Machine-learning estimates for real and hypothetical materials (not simulated directly).

Mn₂Co₅Ir₁₃(010) surface (Cm) by ML-DFT-r2SCAN => surface energy 2.69 J/m²